Machine-learning estimates for materials that may not exist (not simulated directly).

K4Sn3As6O23 (P21) by ML-r²SCAN => formation enthalpy -1.7 eV atom⁻¹
(0 1 0) monoclinic NaOH·4H$_2$O surface (P2$_1$/c, No. 14), from the bulk band edges by ML-r2SCAN+rVV10 => ionization potential (IP) 6.1 eV
AgNiVO4 (R-3), (01-12) surface by ML-r²SCAN => ionization potential (IP) 6.3 eV
amorphous Te23Ge30Se25S22 by ML-r2SCAN+rVV10 (remark: a learned potential made the glass) => energy of formation -0.1 eV atom⁻¹
LaAg2Al3 (C2/m), (11-3) surface by ML-RPBE => E$_{ads}$(H) from RPBE -0.3 eV
monoclinic B$_4$C (Cm, No. 8), Al$_\text{C}$ defect by ML-HSE06 (remark: further charges may be stable) => (1+/0) donor level above the valence band 1.6 eV
monoclinic Cs$_5$Li$_3$Y$_6$TiF$_{30}$ (Cm, No. 8) by ML-GW (G₀W₀@HSE06) => estimated band gap 9.5 eV
(0 1 0) orthorhombic Sr$_7$Al$_3$O$_2$ surface (Cmmm, No. 65) by ML-r²SCAN => meta-GGA (r2SCAN) adsorption energy for *H -0.8 eV
melt-quenched amorphous 72.1SiO$_2$–26.4HfO$_2$–1.5B$_2$O$_3$ (mol%) by ML-r2SCAN+rVV10 (remark: a learned potential made the glass) => gravimetric density 3.8 g cm⁻³
monoclinic RuBrF$_2$ (C2/m, No. 12) by ML-r2SCAN+rVV10 => hole effective mass 2.7 mₑ
RaTi2Sb2 (I4/mmm), (001) surface by ML-r²SCAN => surface energy 0.6 J m-2
GdSb(100) [Fm-3m] on top of WSe$_2$(0001) [P6$_3$/mmc] by ML-r2SCAN+rVV10 (remark: this method failed a lab check) => work of separation 0.4 J m-2
Ti3Ir on InP(001) by ML-r2SCAN with HSE06 band edges (remark: this method failed a lab check) => electron barrier height 0.3 eV
monoclinic Rb$_2$UB$_4$WO$_{12}$ (Cm, No. 8), at 300 K by ML-r2SCAN+U => isotopically pure lattice thermal conductivity 1.4 W m⁻¹ K⁻¹
tetragonal SrAcCd$_2$ (P-4m2, No. 115) by ML-r²SCAN => room-temperature resistivity 37 μΩ·cm
melt-quenched amorphous 30.9P$_2$O$_5$–56.1SiO$_2$–12.9Al$_2$O$_3$ (mol%) by ML-r2SCAN+rVV10 (remark: a learned potential made the glass) => energy of formation -2.7 eV atom⁻¹